Crystal  Theory  Remark  Schottky barrier Φ_n [eV]
c-BN(001) contacted by Zr3In  ML-r2SCAN with HSE06 band edges  this method failed a lab check  3.08
O-terminated diamond(100) contacted by ZrCu5  ML-r2SCAN with HSE06 band edges  this method failed a lab check  3.58
Ga2AsSb(001) contacted by Sc5Si3  ML-r2SCAN with HSE06 band edges  this method failed a lab check  -0.04
β-Ga2O3(-201) contacted by ZrIr2  ML-r2SCAN with HSE06 band edges  this method failed a lab check  -0.07
Pt3Sn on CdSe(0001)  ML-r2SCAN with HSE06 band edges  this method failed a lab check  0.12
TiAl on AlN(10-10)  ML-r2SCAN with HSE06 band edges  this method failed a lab check  2.53
N-terminated diamond(100) contacted by Hf2Ga  ML-r2SCAN with HSE06 band edges  this method failed a lab check  3.48
HfW2 on GaN(000-1)  ML-r2SCAN with HSE06 band edges  this method failed a lab check  0.52
SiGe(100) contacted by Nb3Pt  ML-r2SCAN with HSE06 band edges  this method failed a lab check  0.57
GaN(000-1) contacted by InBi  ML-r2SCAN with HSE06 band edges  this method failed a lab check  1.81
ErPt3 on c-BN(001)  ML-r2SCAN with HSE06 band edges  this method failed a lab check; 4f levels left out  3.79
ZrNi2Si2 on GaN(0001)  ML-r2SCAN with HSE06 band edges  this method failed a lab check  0.47
GaN(10-10) contacted by Ni2B  ML-r2SCAN with HSE06 band edges  this method failed a lab check  0.92
CdTe(001) contacted by TiAl2  ML-r2SCAN with HSE06 band edges  this method failed a lab check  0.39
AlN(000-1) contacted by Li  ML-r2SCAN with HSE06 band edges  this method failed a lab check  2.39
GaN(0001) contacted by Nb3Ir  ML-r2SCAN with HSE06 band edges  this method failed a lab check  0.65
Ga2AsP(001) contacted by PtSn2  ML-r2SCAN with HSE06 band edges  this method failed a lab check  1.23
TiAl on β-Ga2O3(-201)  ML-r2SCAN with HSE06 band edges  this method failed a lab check  -0.36
c-BN(110) contacted by RhPb2  ML-r2SCAN with HSE06 band edges  this method failed a lab check  2.17
β-Ga2O3(100) contacted by La3In  ML-r2SCAN with HSE06 band edges  this method failed a lab check  0.06
ScNiSi on 4H-SiC(0001)  ML-r2SCAN with HSE06 band edges  this method failed a lab check  1.29
AlN(10-10) contacted by YAs  ML-r2SCAN with HSE06 band edges  this method failed a lab check  2.58
YB2 on O-terminated diamond(001)  ML-r2SCAN with HSE06 band edges  this method failed a lab check  3.65
Hf5Si3 on Si(111), with segregated W  ML-r2SCAN with HSE06 band edges  this method failed a lab check  0.39
NbB2 on H-terminated diamond(111)  ML-r2SCAN with HSE06 band edges  this method failed a lab check  4.74
Nb3Se4 on diamond(001)  ML-r2SCAN with HSE06 band edges  this method failed a lab check  3.83
Si(110) contacted by Mg2La  ML-r2SCAN with HSE06 band edges  this method failed a lab check  0.42
Si(111) contacted by Rh2Ge  ML-r2SCAN with HSE06 band edges  this method failed a lab check  0.64
In2AsP(001) contacted by HfNi2Si2  ML-r2SCAN with HSE06 band edges  this method failed a lab check  0.03
V2Ga5 on SiGe(110)  ML-r2SCAN with HSE06 band edges  this method failed a lab check  0.71
c-BN(110) contacted by VNi2  ML-r2SCAN with HSE06 band edges  this method failed a lab check  3.10
NbCo2Ga on Ge(111)  ML-r2SCAN with HSE06 band edges  this method failed a lab check  0.53